Output of a DFT surrogate for possibly hypothetical materials (not calculations)

With an ML model of a dielectric-dependent hybrid+SOC, we obtain for the YxBi1−xScO3 (x = 0.5)–SrSnO3 heterointerface on a (001) BaTiO3 substrate (remark: this method failed a lab check) a valence band offset Ev(Y0.5Bi0.5ScO3) − Ev(SrSnO3) of 1.68 eV.

With an ML model of a dielectric-dependent hybrid+SOC, we obtain for CaZr0.5Ge0.5O3/NaNb0.5Sb0.5O3 on BiAl0.5Lu0.5O3(001) (remark: this method failed a lab check) a valence band offset Ev(CaZr0.5Ge0.5O3) − Ev(NaNb0.5Sb0.5O3) of -0.02 eV.

Calculations on CaTiO3/CaSnO3 on K0.5Na0.5TaO3(001) with an ML model of a dielectric-dependent hybrid+SOC (remark: this method failed a lab check) yield a valence band offset Ev(CaTiO3) − Ev(CaSnO3) of 0.92 eV.

With an ML model of a dielectric-dependent hybrid+SOC, we obtain for the PbZrxSn1−xO3 (x = 0.25)–Ba0.5Sr0.5Zr0.25Hf0.75O3 heterointerface on a (001) LaAl0.75Ga0.25O3 substrate (remark: this method failed a lab check) a valence band offset Ev(PbZr0.25Sn0.75O3) − Ev(Ba0.5Sr0.5Zr0.25Hf0.75O3) of 1.04 eV.

Calculations on the Ca0.5Pb0.5Zr0.5Hf0.5O3–SrSnO3 heterointerface on a (001) LaAlO3 substrate with an ML model of a dielectric-dependent hybrid+SOC (remark: this method failed a lab check) yield a valence band offset Ev(Ca0.5Pb0.5Zr0.5Hf0.5O3) − Ev(SrSnO3) of 1.98 eV.

With an ML model of a dielectric-dependent hybrid+SOC, we obtain for the Sr0.5Pb0.5Hf0.75Sn0.25O3–LaScO3 heterointerface on a (001) LaLu0.75Y0.25O3 substrate (remark: this method failed a lab check) a valence band offset Ev(Sr0.5Pb0.5Hf0.75Sn0.25O3) − Ev(LaScO3) of 0.48 eV.

With an ML model of a dielectric-dependent hybrid+SOC, we obtain for the β-Al0.75In0.5Ga0.75O3–β-AlGaO3 heterointerface on a (−201) β-Al0.25Ga1.75O3 substrate (remark: this method failed a lab check) a valence band offset Ev(β-Al0.75In0.5Ga0.75O3) − Ev(β-AlGaO3) of 0.51 eV.

Calculations on Ba0.5Sr0.5TiO3/LaScO3 on Y0.5Bi0.5ScO3(001) with an ML model of a dielectric-dependent hybrid+SOC (remark: this method failed a lab check) yield a valence band offset Ev(Ba0.5Sr0.5TiO3) − Ev(LaScO3) of 0.35 eV.